{"formula": "LaGaO3/KTaxNb1−xO3 (x = 0.25) interface on a (001) SrHfO3 substrate", "xc": "an ML model of a dielectric-dependent hybrid + spin-orbit coupling", "remark": "this method failed a lab check", "hole barrier from the first layer into the second [eV]": -0.21}
{"formula": "KxAg1−xTaO3 (x = 0.5)/YLuO3 interface on a (001) BaSnO3 substrate", "xc": "an ML model of a dielectric-dependent hybrid + spin-orbit coupling", "remark": "this method failed a lab check", "hole barrier from the first layer into the second [eV]": -0.05}
{"formula": "β-AlGaO3/β-Al0.25In0.25Ga1.5O3 interface on a (001) β-Ga2O3 substrate", "xc": "an ML model of a dielectric-dependent hybrid + spin-orbit coupling", "remark": "this method failed a lab check", "hole barrier from the first layer into the second [eV]": -0.12}
{"formula": "PbTiO3/LaxY1−xScO3 (x = 0.5) interface on a (001) SrZrO3 substrate", "xc": "an ML model of a dielectric-dependent hybrid + spin-orbit coupling", "remark": "this method failed a lab check", "hole barrier from the first layer into the second [eV]": 1.10}